Approximate values from a learned model for real and hypothetical materials (not first-principles results):

Task: estimate the ML-r2SCAN + SOC result for GeS2 (space group Ibam).
Answer: k-linear conduction-band spin-splitting coefficient 0.0000 eV Å

Q: What does ML-r2SCAN + SOC give for ordered Ba0.5Ca0.5SnSe2 (space group P2/m)?
A: The k-linear conduction-band spin-splitting coefficient is 0.0000 eV Å.

Q: What does ML-r2SCAN + SOC give for Sn13H12Br2N4OBa (space group P-1)?
A: The k-linear conduction-band spin-splitting coefficient is 0.0000 eV Å.

Q: What does ML-r2SCAN + SOC give for RbTaCl6 (space group C2/c)?
A: The k-linear conduction-band spin-splitting coefficient is 0.0000 eV Å.

Task: estimate the ML-r2SCAN + SOC result for Ba10Ti3O17 (space group Imma).
Answer: k-linear conduction-band spin-splitting coefficient 0.0000 eV Å

Q: What does ML-r2SCAN + SOC give for Cs9In4Sb3Pb3Br36 (space group P312)?
A: The k-linear conduction-band spin-splitting coefficient is 0.1218 eV Å.

Q: What does ML-r2SCAN + SOC give for LaTe6Cl3 (space group R-3c)?
A: The k-linear conduction-band spin-splitting coefficient is 0.0000 eV Å.

Task: estimate the ML-r2SCAN + SOC result for Rb8Au3SeBr7Cl2 (space group C2).
Answer: k-linear conduction-band spin-splitting coefficient 0.0877 eV Å

Q: What does ML-r2SCAN + SOC give for K2PbO2 (space group P-1)?
A: The k-linear conduction-band spin-splitting coefficient is 0.0000 eV Å.

Q: What does ML-r2SCAN + SOC give for ordered Rb2Sn0.75Ge0.25O2 (space group P-42m)?
A: The k-linear conduction-band spin-splitting coefficient is 0.0930 eV Å.

Task: estimate the ML-r2SCAN + SOC result for C10H10Br2LiN6O2 (space group P-1).
Answer: k-linear conduction-band spin-splitting coefficient 0.0000 eV Å

Task: estimate the ML-r2SCAN + SOC result for Ar (space group Fm-3m).
Answer: k-linear conduction-band spin-splitting coefficient 0.0000 eV Å

Q: What does ML-r2SCAN + SOC give for Li3LaBi2S6 (space group C2/m)?
A: The k-linear conduction-band spin-splitting coefficient is 0.0000 eV Å.

Q: What does ML-r2SCAN + SOC give for Ta3Nb2In6O20 (space group P1)?
A: The k-linear conduction-band spin-splitting coefficient is 0.0955 eV Å.

Q: What does ML-r2SCAN + SOC give for ordered AgIn0.5Ga0.5Se2 (space group I-4)?
A: The k-linear conduction-band spin-splitting coefficient is 0.1274 eV Å.

Task: estimate the ML-r2SCAN + SOC result for Rb3Ba2AsO6 (space group C2/m).
Answer: k-linear conduction-band spin-splitting coefficient 0.0000 eV Å